Estimates, from a fitted model

# ML-estimated mean atomic volume [Å³]; ML-estimated formation enthalpy [eV atom⁻¹]; ML-estimated bulk modulus [GPa]
PbV₂O₇ 14.8, -1.89, 50
HoMgPt 21, -0.92, 90
W₂₃Co₆ 14.8, 0.07, 320
Ti₂P₂O 15.8, -1.64, 80
AgMnH₄Cl₃O₂ (No. 2) 15.0, -1.10, 22
RbSn₀.₉Ge₀.₁As 33, -0.43, 28
MoS₃ (No. 12) 19.8, -0.62, 35
ZnHg₂PH₇O₉ 10.3, -1.24, 45